# Surrogate-model predictions for materials that may not exist (not calculations)

Crystal; Symmetry; Method; Remark; ω_max(Γ) [cm-1]
Cs4Li3H12C8N3; Pmc21; ML-r²SCAN; without LO-TO splitting; 3223
Ta4Fe2N; Fd-3m; ML-r²SCAN; without LO-TO splitting; 592
Cs3PtO4; I4/mmm; ML-r²SCAN; without LO-TO splitting; 714
Mn(SO2)2(AsF6)2; Fdd2; ML-r2SCAN+U; without LO-TO splitting; 1349
HfAu5; F-43m; ML-r²SCAN; without LO-TO splitting; 195
ordered ZrSe2.5S0.5; Pm; ML-r2SCAN+rVV10; without LO-TO splitting; 409
As4 Fe2 O13 Si2; Pba2; ML-HSE; without LO-TO splitting; 1111
Co2Se3; C2/m; ML-r²SCAN; without LO-TO splitting; 267